Machine-learning estimates, not calculations

Formula; System; Theory; Remark; Result
monoclinic HfO2; Cr at an interstitial site paired with a single Lu atom replacing Hf at nearest-neighbour distance; ML-estimated HSE06; shallow levels aren't counted; +3/+2 thermodynamic level (from VBM) 1.32 eV
4H-SiC; complex of Be at a Si site and In replacing a C atom; ML-predicted HSE06; -; binding energy of the -2 complex 1.44 eV
α-quartz SiO2; single N interstitial immediately neighbouring the Cu interstitial; ML-predicted HSE06; shallow levels aren't counted; E(+1/0) − E_VBM 3.03 eV